Neural-network predictions for possibly hypothetical materials (not first-principles results)

| compound | space group | theory | B/G |
|---|---|---|---|
| Mg3Zn4Ge | I4/mmm | ML-r²SCAN | 3.2 |
| orthorhombic In2O5Ta2 | Amm2 | ML-r²SCAN | 2.0 |
| rhombohedral Bi4Ga4La5 | R3m | ML-r²SCAN | 1.7 |
| C28H18Eu2Br4O16Mo2 | P-1 | ML-r2SCAN+rVV10 | 2.3 |
| monoclinic LaS2 | P2_1/c | ML-r²SCAN | 1.9 |
| trigonal CaInNY | P-3m1 | ML-r²SCAN | 1.8 |
| triclinic AlGaMgPoSe3 | P1 | ML-r2SCAN+rVV10 | 2.0 |
| tetragonal Al9Rh2Zr | I4_1/amd | ML-r²SCAN | 2.2 |
| tetragonal AuGdTe2 | P-42_1m | ML-r²SCAN | 2.3 |
| DyNi4Th4 | P42/nmc | ML-r²SCAN | 3.9 |
| orthorhombic Ga7Mg2 | Pbam | ML-r²SCAN | 4.0 |
| tetragonal Co2Tm3Zn3 | I4_1/amd | ML-r²SCAN | 2.2 |
| Mn2Pt3Cu3 | Pmmm | ML-r²SCAN | 2.5 |
| tetragonal B2CLaRh2 | I4/mmm | ML-r²SCAN | 3.2 |
| La8ZnTe4O3 | R-3m | ML-r2SCAN+rVV10 | 2.1 |
| tetragonal Al4Ga2PdY | P4/mmm | ML-r²SCAN | 1.8 |
| tetragonal Au5Sc4Zr | P4/mmm | ML-r²SCAN | 3.1 |
| monoclinic Hf2O27P6Sn4 | C2/m | ML-r²SCAN | 1.8 |
| hexagonal PRb3 | P6_3/mmc | ML-r2SCAN+rVV10 | 2.2 |
| monoclinic Co3Pd3Ti4Zn2 | C2/m | ML-r²SCAN | 2.7 |
| Pd2Si2Mg | C2/c | ML-r²SCAN | 3.0 |
| orthorhombic CoMn3 | Fmm2 | ML-r²SCAN | 1.7 |
| monoclinic CaH22O14Si12 | C2 | ML-r2SCAN+rVV10 | 1.9 |
| CoRuIrGe | F-43m | ML-r²SCAN | 3.1 |